This document contains no calculations or measurements, only machine-learned estimates of what each named method would give. Some random noise has been added.

Question: For an extra chromium atom between lattice sites located at the Si(001)/TiSe boundary (remark: an idealized interface), what is the dopant segregation energy (best interface site relative to the semiconductor interior, negative if the interface is preferred) in estimated r²SCAN? Answer: -0.5 eV.
Result for the Pd_i defect sitting between the Sc3Si5 film and the SiGe(001) surface (remark: an idealized interface), estimated r²SCAN level, segregation energy (final minus initial energy as the dopant leaves the semiconductor interior for the best interface site): -1.8 eV.
For FeGe on Ge(110) with the sodium interstitial at the interface (remark: an idealized interface), the segregation energy (final minus initial energy as the dopant leaves the semiconductor interior for the best interface site) expected from estimated r²SCAN is -1.4 eV.
Going by estimated r²SCAN, the dopant segregation energy (positive if the dopant prefers the semiconductor interior to every interface site) for a single boron interstitial at the CoSi2/SiGe(110) interface (remark: an idealized interface) should be -1.9 eV.
In estimated r2SCAN+rVV10, the impurity-modified work of separation associated with In(101) deposited over boron at a coverage of 1.00 ML on VSi-terminated V3Si(001) (remark: this method has passed no lab check, and failed one on pairs that react) is 1.39 J m⁻².
In this work, the trapping energy (energy released when the neutral cluster binds one more neutral interstitial) for a vacant site bordered by three N in substitutional positions in diamond-cubic germanium with a single tantalum interstitial attached at the estimated HSE06 level is about 5.1 eV.
According to estimated HSE06, the binding energy for neutral pair from neutral constituents (positive if bound) for the (F_i–Se_O) defect complex in tetragonal SrTiO3 equals 0.2 eV.
For a system consisting of the sulfur interstitial at the interface that SiGe(001) forms with TiN (remark: an idealized interface), the estimated r²SCAN interfacial segregation energy (energy at the preferred interface site, taking the semiconductor interior as zero) is -4.6 eV.
The association energy for neutral defects (positive means attraction) obtained with estimated HSE06 for the (Cl(Si) + Moᵢ) complex in diamond cubic silicon (Fd3̄m) is 1.9 eV.
Going by estimated r2SCAN+rVV10, the impurity-modified work of separation for the interface between Cr(110) and Ni2Si(100) containing sulfur at a dose of 6.8e14 cm^-2 (remark: this method has passed no lab check, and failed one on pairs that react) should be 1.2 J m⁻².
